At the ML-HSE06 level, glassy Sr₀.₄₅Si₀.₄₃Al₀.₁₂O₁.₀₆₅N₀.₂₈₃ (remark: a learned potential made the glass) shows a predicted band gap including tail states of 4.0 eV.

According to ML-HSE06, glassy Ga₁₆P₁₉Se₁₆S₄₉ (remark: a learned potential made the glass) has a predicted band gap (tail states excluded) of 2.5 eV.

According to ML-HSE06, glassy 94.2GeO₂·3.2Y₂O₃·2.6Sc₂O₃ (remark: a learned potential made the glass) has a predicted band gap including tail states of 4.7 eV.

At the ML-HSE06 level, glassy 28.4Al₂O₃·50.7SiO₂·20.9Y₂O₃ (remark: a learned potential made the glass) shows a predicted band gap including tail states of 5.6 eV.

At the ML-HSE06 level, glassy 81.8SiO₂·10.5Al₂O₃·7.7TiO₂ (remark: a learned potential made the glass) shows a predicted band gap including tail states of 4.8 eV.

At the ML-r2SCAN level, amorphous Ga89Al11 oxide (remark: a learned potential made the glass) shows a predicted band gap including tail states of 3.2 eV.

According to ML-HSE06, amorphous Y51Si43Cr6 oxynitride with 17% N (remark: a learned potential made the glass) has a predicted band gap including tail states of 4.3 eV.

At the ML-HSE06 level, glassy Al₁₄Ge₁₄Se₃₅S₃₇ (remark: a learned potential made the glass) shows a predicted band gap (tail states excluded) of 2.6 eV.

At the ML-r2SCAN+D3 level, glassy Ga₉As₈S₈₃ (remark: a learned potential made the glass) shows a predicted band gap (tail states excluded) of 1.9 eV.

According to ML-r2SCAN, glassy 37.9Al₂O₃·57.1SiO₂·5Ta₂O₅ (remark: a learned potential made the glass) has a predicted band gap including tail states of 4.2 eV.

According to ML-r2SCAN, amorphous As90Al10 oxide (remark: a learned potential made the glass) has a predicted band gap including tail states of 3.3 eV.

According to ML-HSE06, glassy 78.5SiO₂·10.5Y₂O₃·11SrO (remark: a learned potential made the glass) has a predicted band gap including tail states of 5.7 eV.

According to ML-r2SCAN+D3, glassy Ge₁₀Si₆₁As₂₉ (remark: a learned potential made the glass) has a predicted band gap (tail states excluded) of 1.7 eV.

At the ML-r2SCAN level, glassy Si₀.₆₉Y₀.₂₃Ta₀.₀₈O₁.₁₇₂N₀.₅₀₂ (remark: a learned potential made the glass) shows a predicted band gap including tail states of 3.1 eV.

At the ML-HSE06 level, glassy 63.9SiO₂·29.9Al₂O₃·6.1La₂O₃ (remark: a learned potential made the glass) shows a predicted band gap including tail states of 5.6 eV.

At the ML-r2SCAN level, glassy Al–Si–Y–O–N (20.9 at.% Al, 13.8 at.% Si, 4.7 at.% Y, 49.7 at.% O and 10.9 at.% N) (remark: a learned potential made the glass) shows a predicted band gap including tail states of 3.6 eV.

According to ML-HSE06, glassy 31.4Sc₂O₃·26.4Al₂O₃·34.7SiO₂·7.4Y₂O₃ (remark: a learned potential made the glass) has a predicted band gap including tail states of 5.5 eV.

According to ML-r2SCAN, amorphous La49Mg37As14 oxide (remark: a learned potential made the glass) has a predicted band gap including tail states of 3.7 eV.

At the ML-r2SCAN level, amorphous Sb76Al15Ta9 oxynitride with 21% N (remark: a learned potential made the glass) shows a predicted band gap including tail states of 2.3 eV.

At the ML-r2SCAN+D3 level, amorphous Sb20S54Te26 (remark: a learned potential made the glass) shows a predicted band gap (tail states excluded) of 1.1 eV.

At the ML-r2SCAN level, glassy Si₀.₉₁La₀.₀₉O₁.₀₁₉N₀.₆₂₄ (remark: a learned potential made the glass) shows a predicted band gap including tail states of 3.3 eV.

According to ML-r2SCAN+D3, glassy Si₇Sb₁₂Te₁₆Se₆₅ (remark: a learned potential made the glass) has a predicted band gap (tail states excluded) of 1.2 eV.

At the ML-HSE06 level, glassy 66.7SiO₂·17.3Ta₂O₅·16La₂O₃ (remark: a learned potential made the glass) shows a predicted band gap including tail states of 5.3 eV.

At the ML-HSE06 level, amorphous La53Ti38Sr9 oxynitride with 28% N (remark: a learned potential made the glass) shows a predicted band gap including tail states of 3.5 eV.

At the ML-HSE06 level, glassy As₄₂S₅₈ (remark: a learned potential made the glass) shows a predicted band gap (tail states excluded) of 2.7 eV.

According to ML-HSE06, glassy 88SiO₂·12TiO₂ (remark: a learned potential made the glass) has a predicted band gap including tail states of 5.4 eV.

According to ML-HSE06, glassy Sb₄₁Te₄₉Se₁₀ (remark: a learned potential made the glass) has a predicted band gap (tail states excluded) of 1.3 eV.

According to ML-r2SCAN, amorphous Ge56La25Sc19 oxynitride with 27% N (remark: a learned potential made the glass) has a predicted band gap including tail states of 3.0 eV.

According to ML-r2SCAN+D3, glassy Ga₇Si₈Se₈₀S₅ (remark: a learned potential made the glass) has a predicted band gap (tail states excluded) of 1.5 eV.

According to ML-r2SCAN+D3, glassy As₄₃S₅₇ (remark: a learned potential made the glass) has a predicted band gap (tail states excluded) of 2.1 eV.

At the ML-r2SCAN+D3 level, glassy Si₆As₅₉Se₂₁S₁₄ (remark: a learned potential made the glass) shows a predicted band gap (tail states excluded) of 1.6 eV.

At the ML-r2SCAN+D3 level, glassy Ge₂₁As₃₇Se₂₅S₁₇ (remark: a learned potential made the glass) shows a predicted band gap (tail states excluded) of 1.5 eV.